Rough figures, taken from calculations and perturbed at random

Q: What does approximate HSE06 give for an empty Mo lattice site and a vacant Mo site side by side in bulk 2H-MoS2 (remark: v_Mo–v_Mo(-3) may not be converged; v_Mo–v_Mo can rearrange into a lower defect)?
A: The stabilization energy of the pair in v_Mo(-2) + v_Mo(-1) → v_Mo–v_Mo(-3) is 2.3 eV.

Q: What does approximate HSE06 give for the H interstitial as a nearest neighbour of substitutional P on the Si site in α-quartz SiO2 (remark: P_Si–H_i(+2) is lower with its parts further apart)?
A: The energy lowering upon pairing, P_Si(+1) + H_i(+1) → P_Si–H_i(+2) is -1.47 eV.

Q: What does approximate HSE06 give for the 1NN complex of an extra H atom between lattice sites with the Zn-on-Al substitution in w-AlN?
A: The complex binding energy, Zn_Al(-1) + H_i(-1) → Zn_Al–H_i(-2) is -0.27 eV.

Q: What does approximate HSE06 give for the Sb_Si-Si_i complex in diamond cubic Si?
A: The neutral binding energy is 0.02 eV.

Q: What does approximate HSE06 give for Ti replacing a Si atom next to the Si vacancy in 4H-SiC [P63mc] (remark: Ti_Si–v_Si(-1) can rearrange into a lower defect; Ti_Si–v_Si can rearrange into a lower defect; v_Si can rearrange into a lower defect)?
A: The binding energy (positive if they attract) (Ti_Si(0) + v_Si(-1) → Ti_Si–v_Si(-1)) is -0.12 eV.

Q: What does approximate HSE06 give for the Mg_Hf-W_Hf complex in monoclinic HfO2?
A: The fixed-charge binding energy for Mg_Hf(-2) + W_Hf(+2) → Mg_Hf–W_Hf(0) is 1.11 eV.

Q: What does approximate HSE06 give for F on O's site next to Zn on In's site in cubic In2O3?
A: The binding energy (positive if they attract) (F_O(+1) + Zn_In(-1) → F_O–Zn_In(0)) is 0.76 eV.

Task: estimate the approximate HSE06 result for Cl substituting for S paired with a V_S vacancy in 2H-WS2 [P63/mmc].
Answer: association energy for Cl_S(+1) + v_S(0) → Cl_S–v_S(+1) 0.16 eV

Q: What does approximate HSE06 give for the C_O-F_O pair in α-Al2O3 (remark: C_O–F_O(-1) has rearranged away from the named sites)?
A: The binding energy (positive if they attract) (C_O(-2) + F_O(+1) → C_O–F_O(-1)) is 1.93 eV.

Task: estimate the approximate HSE06 result for S on C's site next to interstitial C in diamond (C) (remark: the host may rearrange around S_C–C_i(0)).
Answer: binding energy (positive if they attract) (S_C(0) + C_i(0) → S_C–C_i(0)) 5.6 eV

Task: estimate the approximate HSE06 result for a vacant As site with Se substituting for As as its nearest neighbour in zinc-blende GaAs (remark: Se_As–v_As can rearrange into a lower defect; v_As can rearrange into a lower defect).
Answer: charge-conserving binding energy for Se_As(+1) + v_As(+1) → Se_As–v_As(+2) -0.1 eV

Q: What does approximate HSE06 give for Al on Si's site next to Si on N's site in β-Si3N4 (remark: Al_Si–Si_N(+4) may not be converged)?
A: The binding energy of the +4 complex is 3.79 eV.

Q: What does approximate HSE06 give for La on Zr's site next to Sc on Hf's site in Hf0.5Zr0.5O2 in hafnia's polar orthorhombic form, with Hf and Zr in alternate (001) planes?
A: The energy released by the reaction La_Zr(0) + Sc_Hf(0) → La_Zr–Sc_Hf(0) is 0.71 eV.

Task: estimate the approximate HSE06 result for the V_O-V_O complex in rhombohedral LaAlO3.
Answer: binding energy with the Fermi level at the conduction band's bottom 0.4 eV

Q: What does approximate HSE06 give for the V_In defect directly beside substitutional Si on the Ga site in CuAu-I ordered InGaAs2 (an ordered alloy) (remark: Si_Ga–v_In(-2) can rearrange into a lower defect; Si_Ga–v_In can rearrange into a lower defect; v_In can rearrange into a lower defect)?
A: The charge-conserving binding energy for Si_Ga(+1) + v_In(-2) + e⁻ → Si_Ga–v_In(-2) is 0.28 eV.

Task: estimate the approximate HSE06 result for a single O atom replacing P immediately neighbouring the Be_In substitutional defect in zinc-blende InP.
Answer: complex binding energy, Be_In(-1) + O_P(+1) → Be_In–O_P(0) 0.85 eV

Q: What does approximate HSE06 give for a nearest-neighbor pair of substitutional N on the O sublattice and Hf at a Zr site in monoclinic ZrO2?
A: The energy lowering upon pairing, Hf_Zr(0) + N_O(+4) → Hf_Zr–N_O(+4) is 0.01 eV.

Q: What does approximate HSE06 give for Zn on the Ga sublattice directly beside a vacant Ga site in InGaZnO4 [P2/m] (an ordered alloy) (remark: the host may rearrange around Zn_Ga–v_Ga(+2); Zn_Ga–v_Ga(+2) has rearranged away from the named sites; the host may rearrange around v_Ga(0); v_Ga can rearrange into a lower defect)?
A: The defect-pair binding energy for Zn_Ga(+1) + v_Ga(0) + h⁺ → Zn_Ga–v_Ga(+2) is 1.67 eV.

Task: estimate the approximate HSE06 result for a complex of C at an As site and substitutional Si on the Al sublattice in zinc-blende AlAs [F-43m].
Answer: complex binding energy with E_F at the valence band's top 0.53 eV

Q: What does approximate HSE06 give for substitutional N on the Ge site in the first coordination shell of the O interstitial in germanium?
A: The association energy for N_Ge(+1) + O_i(0) → N_Ge–O_i(+1) is 0.48 eV.

Q: What does approximate HSE06 give for the B_Si substitutional defect in the first coordination shell of the F-on-O substitution in zircon-type HfSiO4?
A: The defect-pair binding energy for B_Si(-1) + F_O(+1) → B_Si–F_O(0) is 2.1 eV.

Task: estimate the approximate HSE06 result for a vacancy of O next to a vacancy of O in C-type Y2O3.
Answer: binding energy (Fermi level at the host's own trapped hole's level) -0.77 eV

Task: estimate the approximate HSE06 result for the Fe_Ga-F_i pair in wurtzite GaN [P63mc] (remark: Fe_Ga–F_i can rearrange into a lower defect; F_i can rearrange into a lower defect).
Answer: binding energy evaluated at mid-gap -0.1 eV

Task: estimate the approximate HSE06 result for Si on the B site beside Mg in place of one B atom in hexagonal BN (remark: the host may rearrange around Mg_B–Si_B(-2)).
Answer: pair binding energy (Mg_B(-1) + Si_B(-1) → Mg_B–Si_B(-2)) 0.98 eV